Learned estimates of DFT results for known or invented materials:

According to ML-r2SCAN with HSE06 band edges, interstitial H in AgInS2 in I-42d (remark: further charges may be stable) has a (+/0) defect level below the bottom of the conduction band of 0.01 eV.

At the ML-DFT-r2SCAN level, DyAg2Ge2 in I4/mmm shows a lowest plasmon excitation energy of 14.3 eV.

According to ML-DFT-r2SCAN, La2CuZn3 in Pmm2 has a bulk resistivity × electron mean free path of 15.3 ×10⁻¹⁶ Ω m².

At the ML-DFT-r2SCAN level, Co3GaB in R-3m shows a spin polarization ratio at the Fermi energy (absolute value) of 0.8 %.

At the ML-DFT-r2SCAN level, MgCo3Ge in R-3m shows a density of states at the Fermi level of 0.532 per eV per atom.

According to ML-r2SCAN+U, Ba2VZrO6 in P-3m1 has an elastic constant C33 of 281 GPa.

At the ML-r2SCAN+D4 level, NO2(OH) in I4mm shows a volume per atom of 11.2 Å^3/atom.

According to ML-r2SCAN+rVV10, R-3c LaCuO3(01-12) on P4/nmm LaCuOSe(102) has a shortest interatomic distance across the interface of 2.05 angstrom.